# Surrogate-model predictions for possibly hypothetical materials (not simulated directly)

When Tb4N2Te3 (space group Pnna) is calculated with ML-r²SCAN+rVV10, the m_h* is 0.50 m_e. We ran ML-HSE06 + spin-orbit coupling on the Si₀.₅Ge₀.₅/Al₀.₂₅Ga₀.₇₅As heterojunction on Si(001) (remark: this method failed a lab check) and found that its conduction band step from Si₀.₅Ge₀.₅ to Al₀.₂₅Ga₀.₇₅As is 0.23 eV. When VSrO₃ (space group P2₁/c, no. 14) is calculated with ML-r²SCAN (remark: without LO-TO splitting), the highest optical phonon frequency at Γ is 785 cm⁻¹. We ran ML-r²SCAN+rVV10 with HSE06 band edges on Pm-3m TmTl(100) on C2/m Al2O3(100) (remark: this method failed a lab check; 4f levels left out) and found that its Schottky barrier Φ_n is 1.01 eV. We ran ML-RPBE on the (11-20) surface of Ga3Y (space group R-3m) and found that its H adsorption energy (RPBE) is -0.06 eV. When Ca6ZnCoC (space group Fm-3m) is calculated with ML-r²SCAN, the shear modulus μ is 18.3 GPa. When GaAl₂O₄ (space group P4₁22, no. 91) is calculated with ML-HSE06, the predicted electronic band gap is 4.28 eV. When P63/mmc YSF(10-10) on F-43m BeS(110) is calculated with ML-r²SCAN+rVV10 with HSE06 band edges, the valence band step from BeS to YSF is -0.28 eV.